The room-temperature ML-estimated average volume per atom for Eu₂Ge₅Au₂ is approximately 21.7 Å³.

The room-temperature ML-estimated average volume per atom for ScBCu₂ is approximately 12.91 Å³.

The room-temperature ML-estimated average volume per atom for CuTe₃Br is approximately 29.5 Å³.

The room-temperature ML-estimated average volume per atom for Si₃Cl₂OF₁₂ is approximately 14.57 Å³.

The room-temperature ML-estimated average volume per atom for BrH₄SClO₆ (space group Pna2₁, orthorhombic) is approximately 13.27 Å³.

The room-temperature ML-estimated average volume per atom for Co₂ZnTa₄Se₁₂ is approximately 21.4 Å³.

The room-temperature ML-estimated average volume per atom for PrAgCu₄ is approximately 15.92 Å³.

The room-temperature ML-estimated average volume per atom for TbNb is approximately 22.5 Å³.

The room-temperature ML-estimated average volume per atom for K₂Pt₃Ag₄Br₁₂O₂₄ is approximately 16.62 Å³.

The room-temperature ML-estimated average volume per atom for LuPt₂N is approximately 15.01 Å³.

The room-temperature ML-estimated average volume per atom for LiSrAs₂ is approximately 22.7 Å³.